Estimates from a network trained on simulations for possibly hypothetical materials

[ML-DFT (r2SCAN)] Ir4NbLa2Si3 in P-4m2: interband ε2 (1.5 eV) = 18.3
[ML-r2SCAN+rVV10] Cd3Pr2Sb4 in Pc: interband ε2 (1.5 eV) = 19.9
[ML-DFT (r2SCAN)] SrPt2Cu9 in P63/mmc: interband ε2 (1.5 eV) = 19.6
[ML-DFT (r2SCAN)] Ga4PdLu in Cmcm: interband ε2 (1.5 eV) = 36.6